Output of a DFT surrogate for materials that may not exist

rhombohedral Cs$_{2}$Rb$_{3}$Na$_{5}$S$_{5}$ in R3, No. 146 by ML-DFT (r2SCAN) -> lattice contribution to the thermal conductivity at 300 K (directional average, single isotope per element, r2SCAN + BTE) 0.8 W/(m·K)